Estimates for ideal, clean interfaces

formula, method, remark, result
SrS (100)/SrHCl (001) junction, ML-estimated r2SCAN+rVV10, -, work of separation per unit area 0.63 J m⁻²
I41/amd Zr9S2(001) on Fm-3m NaH(100), ML-estimated r2SCAN+rVV10, this method failed a lab check: work of separation, work of separation per unit area 1.04 J m⁻²
CuPd (110)/BN (0001) (layered boron nitride type) interface, ML-estimated r2SCAN+rVV10, this method failed its lab check, interface separation energy 0.53 J m⁻²
P63/mmc Hf(10-11) on P63/mmc Be(10-10), ML-estimated r2SCAN+rVV10, -, work of separation per unit area 3.78 J m⁻²